C16H14CdN6 (P21/c), (001) surface, from the bulk band edges / ML-r²SCAN+rVV10 / valence band maximum below the vacuum level: 5.80 eV
Mg2Pt5Si3 (310) (#36) / ML-r²SCAN / surface energy γ: 1.28 J/m^2
non-crystalline Hf0.52Al0.43Sn0.05O1.78 / ML-r²SCAN+rVV10 (remark: a learned potential made the glass) / density (d): 7.14 g/cm3
Al8Co8O19 (110) (#8) / ML-r²SCAN / surface energy γ: 1.55 J/m^2